Machine-learning estimates, not calculations

Compound & Symmetry & Case & Method & Remark & Result \\
\hline
alpha-Al2O3 & R-3c & Ti on the Al site next to a Mn interstitial & estimated HSE06 & shallow levels aren't counted & depth of the -1/-2 level below the CBM 0.39 eV \\
rutile SnO2 & - & Cu-on-Sn substitution paired with one Al atom in place of a host Sn atom at nearest-neighbour distance & estimated HSE06 & shallow levels aren't counted & (-3/-4) level measured from the valence band maximum 2.82 eV \\